Within ML-RPBE, a (211) slab of ScZn4Zr3 (#139) is found to have a RPBE adsorption energy of CO of -2.4 eV.